{"formula": "interface between Pt3Rh and a-HfO2, with 4.5 O/nm² at the interface", "xc": "ML-DFT (r2SCAN)", "remark": "a learned potential made the glass; this method failed a lab check", "effective work function [eV]": 5.91}
{"formula": "In6S7", "sg": "P21/m", "xc": "ML-DFT (r2SCAN)", "electronic permittivity by r2SCAN": 8.8}
{"formula": "MgHgSe2", "sg": "P-4m2", "case": "Eu on Hg's site, in the growth that favours it most", "xc": "ML-r²SCAN+rVV10 with HSE06 band edges", "remark": "further charges may be stable", "formation energy with Fermi level in mid gap [eV]": 1.09}
{"formula": "SrGe2Cl6", "sg": "C2/m, #12", "xc": "ML-r²SCAN+rVV10", "mean electron effective mass [m_e]": 0.69}
{"formula": "In0.1875Al0.8125As0.0625P0.9375/CdS0.75Se0.125Te0.125 on GaAs(001)", "xc": "ML-HSE06+SOC", "remark": "this method failed a lab check", "electron barrier from the first layer into the second [eV]": -0.58}
{"formula": "KAg2Ni2O4", "sg": "P21/c", "xc": "ML-r²SCAN+U", "hole mass [m_e]": 2.06}
{"formula": "SrZnAl2S5", "sg": "C2/m, #12", "xc": "ML-DFT (r2SCAN)", "hole mass [m_e]": 1.40}
{"formula": "junction between Ga0.8125In0.1875As and In0.8125Ga0.1875As0.125P0.875, coherently strained to (001)-oriented GaAs", "xc": "ML-HSE06+SOC", "remark": "this method failed a lab check", "hole barrier from the first layer into the second [eV]": 0.34}